Learned estimates of DFT results for materials that may not exist (not first-principles results)

When monoclinic As3PPb14F40 (space group C2/m, #12) is calculated with ML-r2SCAN+rVV10, the low-frequency dielectric constant is 23.8.

We ran ML-r²SCAN on monoclinic AlScSi2O7 (space group C2, #5) and found that its low-frequency dielectric constant is 9.1.

When Na2ZrF6 (space group P-31m) is calculated with ML-r²SCAN, the low-frequency dielectric constant is 6.42.

We ran ML-HSE on SrMgCdP2 (space group P21/m) and found that its low-frequency dielectric constant is 16.0.

When orthorhombic barium aluminum oxide (BaAl2O4) (space group Pnma, #62) is calculated with ML-HSE, the low-frequency dielectric constant is 14.8.

When BaMg6O(PO4)4 (space group R-3m) is calculated with ML-r²SCAN, the low-frequency dielectric constant is 8.0.

When triclinic BaAu2(SeO3)4 (space group P-1, #2) is calculated with ML-r2SCANh, the low-frequency dielectric constant is 7.3.

When rhombohedral Ca3In4Hg6Te6Se9 (space group R32, #155) is calculated with ML-r2SCAN and r2SCAN+rVV10, the low-frequency dielectric constant is 15.8.

When monoclinic barium calcium chromium sulfide (BaCaCr4S8) (space group P2/m, #10) is calculated with ML-r2SCAN and HSE06, the low-frequency dielectric constant is 13.8.

When orthorhombic aluminum chromium tantalum oxide (Al7CrTa16O48) (space group Fmmm, #69) is calculated with ML-r²SCAN, the low-frequency dielectric constant is 23.6.

When trigonal SrPbIn2Ge8N14 (space group P3, #143) is calculated with ML-r²SCAN, the low-frequency dielectric constant is 28.5.

When cubic Nd3As5O12 (space group I-43m, #217) is calculated with ML-r²SCAN, the low-frequency dielectric constant is 12.6.

We ran ML-r²SCAN on rhombohedral PrGa3(AuO3)4 (space group R32, #155) and found that its low-frequency dielectric constant is 13.7.

When monoclinic Ba3Sr3Al4Bi2O15 (space group Cc, #9) is calculated with ML-r²SCAN, the low-frequency dielectric constant is 16.5.

When Sm2O3 (space group C2/m) is calculated with ML-r2SCAN0, the low-frequency dielectric constant is 20.3.

We ran ML-PBE0 on Mg2Zn2CdO5 (space group C2/m) and found that its low-frequency dielectric constant is 14.8.